Short answer: ML-estimated lattice constant a of Zr5Ge2.82Ru0.18 (P6_3/mcm, hexagonal) is 7.30 Å.
Hi all, just a reminder that the ML-estimated a-axis lattice constant of IrSn1.58Se0.42 (space group Pa-3, cubic) is 4.128 ångströms.
ML-estimated a lattice parameter of PbPt2Dy2 (P4/mbm, tetragonal) at 300 K: 0.76 nm
In the case of GdNaH2O9Se2 (P3_221, trigonal), the room-temperature ML-estimated unit-cell parameter a is 8.36 Å.
Recall: the ML-estimated lattice constant of K6PbO5 (I4mm) is 8.2 Å.
The ML-estimated lattice constant a of La1.39Y0.61Zr2O7 (Fd-3m) is on the order of 1.266 nm.